crystal & symmetry & case & method & work function [eV] \\
\hline
AlCuP2 & I4/mmm & (1 1 4) surface & ML-r2SCAN & 5.0 \\
Ti4MnIn2Cd & P4/mmm & (112) surface & ML-r2SCAN & 4.3 \\